# Machine-learning estimates for materials that may not exist

Task: estimate the ML-r²SCAN+rVV10 result for Ru(0001) on WSi2(101) (molybdenum disilicide structure) (remark: this method failed a lab check).
Answer: work of adhesion (at most twice the metal's surface energy) 4.62 J/m²

Q: What does ML-r²SCAN+rVV10 give for a film of tin(100) on titanium nitride (110) (rock salt structure) (remark: this method failed a lab check)?
A: The work of adhesion (at most twice the metal's surface energy) is 1.20 J/m².

Q: What does ML-r²SCAN+rVV10 give for a film of molybdenum(110) on aluminum nitride (10−10) (wurtzite structure) (remark: this method failed a lab check)?
A: The work of adhesion (at most twice the metal's surface energy) is 2.91 J/m².

Task: estimate the ML-r²SCAN+rVV10 result for Ir(001) on IrSi(011) (MnP structure) (remark: this method failed a lab check).
Answer: work of adhesion (at most twice the metal's surface energy) 4.57 J/m²

Task: estimate the ML-r²SCAN+rVV10 result for a film of tantalum(110) on SrVO3(110) (cubic perovskite structure) (remark: this method failed a lab check).
Answer: work of adhesion (at most twice the metal's surface energy) 2.78 J/m²

Task: estimate the ML-r²SCAN+rVV10 result for Ag(001) on PbWO4(001) (scheelite structure) (remark: this method failed a lab check).
Answer: work of adhesion (at most twice the metal's surface energy) 0.57 J/m²

Task: estimate the ML-r²SCAN+rVV10 result for a film of lead(111) on yttrium oxide (110) (bixbyite structure) (remark: this method failed a lab check).
Answer: work of adhesion (at most twice the metal's surface energy) 0.68 J/m²

Q: What does ML-r²SCAN+rVV10 give for a film of lead(001) on ditantalum silicide (112) (CuAl2 structure) (remark: this method failed a lab check)?
A: The work of adhesion (at most twice the metal's surface energy) is 0.92 J/m².